Machine-learning estimates, not calculations

According to ML-r2SCAN+rVV10, cubic lithium bromide (110)/rhombohedral molybdenum disulfide (0001) has a work of separation (WoS) of 0.21 J/m2. According to ML-r2SCAN+rVV10, trigonal CaMg2As2(10-11)/tetragonal barium calcium tungstate (110) has a work of separation (WoS) of 1.09 J/m2. According to ML-r2SCAN+rVV10, cubic BaMoO3(100)/tetragonal CuAu(101) has a work of separation (WoS) of 1.63 J/m2. At the ML-r2SCAN+rVV10 level, CuAu-I-type platinum manganese (110)/tetragonal PdHg(101) shows a work of separation (WoS) of 2.67 J/m2. According to ML-r2SCAN+rVV10, cubic titanium carbide (100)/A15 trichromium silicide (100) has a work of separation (WoS) of 4.07 J/m2. At the ML-r2SCAN+rVV10 level, hexagonal zirconium(0001)/B3 aluminum antimonide (100) (remark: this method failed a lab check: work of separation) shows a work of separation (WoS) of 2.47 J/m2. At the ML-r2SCAN+rVV10 level, cubic LaCd(100)/cubic titanium carbide (100) shows a work of separation (WoS) of 2.25 J/m2. According to ML-r2SCAN+rVV10, R-3m MoB2(01-12) on P63/mmc K3Sb(10-10) (remark: this method failed a lab check: work of separation) has a work of separation (WoS) of 1.27 J/m2. According to ML-r2SCAN+rVV10, titanium disilicide (010) [Cmcm]/orthorhombic gold(III) oxide (100) (remark: this method failed a lab check: work of separation) has a work of separation (WoS) of 5.1 J/m2. According to ML-r2SCAN+rVV10, trigonal Ni2In3(0001)/cubic iridium(100) has a work of separation (WoS) of 3.46 J/m2. At the ML-r2SCAN+rVV10 level, bct indium(101)/rhombohedral NaInS2(10-11) (remark: this method failed a lab check: work of separation) shows a work of separation (WoS) of 0.44 J/m2. According to ML-r2SCAN+rVV10, cubic tetrairon nitride (100)/tetragonal actinium oxybromide (001) (remark: this method failed a lab check: work of separation) has a work of separation (WoS) of 0.48 J/m2. According to ML-r2SCAN+rVV10, cubic nickel monoaluminide (110)/trigonal Mg3Nb6O11(10-10) (remark: this method failed a lab check: work of separation) has a work of separation (WoS) of 1.55 J/m2. According to ML-r2SCAN+rVV10, cubic cobalt monosilicide (111)/4H-CdBr2(0001) (remark: this method failed a lab check: work of separation) has a work of separation (WoS) of 0.46 J/m2. According to ML-r2SCAN+rVV10, CsCl-type HoRh(111)/cubic lanthanum(111) has a work of separation (WoS) of 2.84 J/m2. According to ML-r2SCAN+rVV10, cubic TmMg(100)/tetragonal copper gallium telluride (103) (remark: this method failed a lab check: work of separation) has a work of separation (WoS) of 2.45 J/m2. According to ML-r2SCAN+rVV10, Pm-3m FeNi3(111) on P-3m1 BaMg2P2(0001) (remark: this method failed a lab check: work of separation) has a work of separation (WoS) of 1.88 J/m2. According to ML-r2SCAN+rVV10, rhodium(001) on Ti-ended pentatitanium trisilicide (10−11) (remark: this method has passed no lab check, and failed one on pairs that react) has an interfacial cleavage energy of 5.87 J/m2. At the ML-r2SCAN+rVV10 level, P63/mmc Nb2GaC(0001) on Fd-3m SrPd2(111) shows a work of separation (WoS) of 2.59 J/m2. At the ML-r2SCAN+rVV10 level, rhombohedral strontium nitride bromide (10-14)/orthorhombic tin sesquisulfide (101) shows a work of separation (WoS) of 0.51 J/m2. At the ML-r2SCAN+rVV10 level, cubic vanadium nitride (100)/B1 holmium arsenide (100) shows a work of separation (WoS) of 1.38 J/m2. At the ML-r2SCAN+rVV10 level, orthorhombic titanium digermanide (010)/rhombohedral indium fluoride (0001) (remark: this method failed a lab check: work of separation) shows a work of separation (WoS) of 0.82 J/m2. According to ML-r2SCAN+rVV10, tetragonal iron platinum (001)/hexagonal Zr5Al3C(10-10) has a work of separation (WoS) of 4.62 J/m2. According to ML-r2SCAN+rVV10, hexagonal yttrium disilicide (10-11)/monoclinic Pd5B2(100) has a work of separation (WoS) of 2.92 J/m2. According to ML-r2SCAN+rVV10, Pm-3m TiRe(100) on Fm-3m BaF2(111) (remark: this method failed a lab check: work of separation) has a work of separation (WoS) of 0.89 J/m2. According to ML-r2SCAN+rVV10, orthorhombic cobalt digermanide (110)/half-Heusler niobium iron antimonide (110) (remark: this method failed a lab check: work of separation) has a work of separation (WoS) of 2.99 J/m2. According to ML-r2SCAN+rVV10, tetragonal zirconium monosulfide (001)/titanium dioxide (112) [I41/amd] (remark: this method failed a lab check: work of separation) has a work of separation (WoS) of 0.66 J/m2. According to ML-r2SCAN+rVV10, cubic KHgF3(110)/marcasite-type osmium diantimonide (110) has a work of separation (WoS) of 1.24 J/m2. At the ML-r2SCAN+rVV10 level, cubic MgAu(110)/tetragonal manganese(II) fluoride (110) (remark: this method failed a lab check: work of separation) shows a work of separation (WoS) of 1.14 J/m2. According to ML-r2SCAN+rVV10, trigonal calcium iodide (0001)/zinc-blende boron nitride (111)B has a work of separation (WoS) of 0.28 J/m2. At the ML-r2SCAN+rVV10 level, cementite-type Cr3C(010)/rhombohedral gallium oxide (10-11) (remark: this method failed a lab check: work of separation) shows a work of separation (WoS) of 3.79 J/m2. According to ML-r2SCAN+rVV10, R32 Ni3Se2(10-11) on Fm-3m Pb(110) has a work of separation (WoS) of 0.94 J/m2.